These calculated values have been blurred a little, so none is exact.

For reference, the approximate r2SCAN+rVV10 with HSE06 band edges valence band offset (bottom layer relative to the top layer) for 1L-W<sub>0.75</sub>Mo<sub>0.25</sub>S<sub>2</sub>/1L-WSeS (remark: this method failed a lab check: barrier for holes) is about -0.4 eV.
Next is Sb in place of As or P at the interface of In0.5Ga0.5As on InP(001) (0.72×10¹⁴ per cm²), where approximate DFT-r2SCAN puts the change in the band offsets of In<sub>0.5</sub>Ga<sub>0.5</sub>As relative to InP at 0.02 eV.
For the GaSb<sub>0.3125</sub>As<sub>0.6875</sub>–Al<sub>0.4375</sub>Ga<sub>0.5625</sub>As<sub>0.8125</sub>Sb<sub>0.1875</sub> heterointerface, strained to In<sub>0.375</sub>Ga<sub>0.625</sub>As (001), approximate HSE06+SOC gives the valence band offset (first layer relative to the second layer) as about 0.1 eV.
The bulk-to-interface segregation energy ΔE<sub>seg</sub> (GaAs bulk reference) obtained with approximate DFT-r2SCAN for Fe in place of Al or Ga at the interface of AlAs on GaAs(001) (1.56×10¹⁴ per cm²) is 0.0 eV.
For S in place of Ge or Si at the interface of Ge on Si0.25Ge0.75(001) (1.59×10¹⁴ per cm²) (remark: the alloy is an ordered stand-in), the approximate DFT-r2SCAN energy to move the dopant from the main interface site to the Ge site in the third atomic layer of Si<sub>0.25</sub>Ge<sub>0.75</sub> is 0.00 eV.
The short answer is that the approximate DFT-HSE06 (3-/2-) defect level above the top of the valence band for a missing O atom next to the H interstitial in sinoite (N<sub>2</sub>OSi<sub>2</sub>) (remark: the host may rearrange around v_O–H_i(-3); at or just beyond a band edge in HSE06) is 6.93 eV.
Within approximate r2SCAN+rVV10 with HSE06 band edges, the Schottky barrier to the valence band for Fdd2 Au<sub>2</sub>O<sub>3</sub>(010) covered by P4/mmm TiAlN<sub>2</sub>(001) [rock salt (100)] (remark: this method failed a lab check: a barrier's change between two metals on one substrate) comes to 0.87 eV.
The energy of the interstitial configuration in the interior of the Al<sub>0.25</sub>Ga<sub>0.75</sub>N layer, measured from the primary interface site that approximate DFT-r2SCAN assigns to the chlorine interstitial at the interface between Al<sub>0.25</sub>Ga<sub>0.75</sub>N and the GaN(0001) substrate (2.85×10¹⁴ per cm²) (remark: a nearly equal site gives another shift) is 0.10 eV.
The approximate DFT-r2SCAN value of the complex binding energy ((N<sub>C</sub>–C<sub>i</sub>)′ from N<sub>C</sub><sup>×</sup> + C<sub>i</sub>′, > 0 is attractive) for a substitutional N impurity next to a C interstitial in C (#227) is about 5.71 eV.
For reference, the approximate r2SCAN with HSE06 band edges Schottky barrier to the valence band for a HfRu contact to Si(001) (remark: this method failed its lab check) is 1.1 eV.
For a substitutional Y impurity at the Ti site next to a substitutional Y impurity at the Ti site in anatase (O<sub>2</sub>Ti), the complex binding energy ((Y<sub>Ti</sub>–Y<sub>Ti</sub>)′′ from Y<sub>Ti</sub>′ + Y<sub>Ti</sub>′, > 0 is attractive) expected from approximate DFT-HSE06 is -0.08 eV.
This section concerns Ga- or In-site Al at the In<sub>0.5</sub>Ga<sub>0.5</sub>P-on-GaAs(001) interface (1.56×10¹⁴ per cm²), whose bulk-to-interface segregation energy ΔE<sub>seg</sub> (In<sub>0.5</sub>Ga<sub>0.5</sub>P bulk reference) in approximate DFT-HSE06 is about 0.1 eV.
For PtSeS on MoTeSe, approximate r2SCAN+rVV10 with HSE06 band edges gives the conduction band offset (top layer relative to the bottom layer) as -0.38 eV.
With the approximate DFT-HSE06 functional, the (-/0) defect level above the top of the valence band for a substitutional S impurity next to the N interstitial in diamond cubic Si (#227) (remark: at or just beyond a band edge in HSE06) works out to 0.93 eV.
The approximate DFT-HSE06 functional places the (0/+) defect level below the bottom of the conduction band for a substitutional La impurity at the Hf site next to a substitutional Mg impurity at the Hf site in HfO<sub>4</sub>Zr (#7, an ordered alloy) (remark: the host may rearrange around La_Hf–Mg_Hf(+1)) at about 5.30 eV.
